Learned estimates of DFT results for possibly hypothetical materials:

When ZnScInSe3 (#63) is calculated with ML-r2SCAN, the effective mass of holes is 0.57 m₀.

We ran ML-r2SCAN on K7In5Tc9S26 (#4) and found that its effective mass of holes is 8.2 m₀.

When Ca3Mg3Te2O12 (#230) is calculated with ML-r2SCAN, the effective mass of holes is 6.9 m₀.

We ran ML-r2SCAN on Sr2Ti3O8 (#12) and found that its effective mass of holes is 2.46 m₀.

When SrLi2SiSeS3 (P1) is calculated with ML-r2SCAN, the effective mass of holes is 1.01 m₀.

We ran ML-r²SCAN+rVV10 on SrCa2SnSe4 (#10) and found that its effective mass of holes is 0.77 m₀.

We ran ML-r²SCAN+rVV10 on C12H20BPBa (#4) and found that its effective mass of holes is 7.2 m₀.

When Sb4H4SeO3 (#130) is calculated with ML-r2SCAN, the effective mass of holes is 0.59 m₀.

We ran ML-r²SCAN+rVV10 on NH4LuF4 (Pnma) and found that its effective mass of holes is 9.4 m₀.

When KAc2F7 (#65) is calculated with ML-r2SCAN, the effective mass of holes is 5.4 m₀.

When Ba3Sr2V3Si2O15 (P-3m1) is calculated with ML-r2SCAN, the effective mass of holes is 5.0 m₀.

We ran ML-r²SCAN+rVV10 on CuGa3As2Te2 (P-4m2) and found that its effective mass of holes is 0.42 m₀.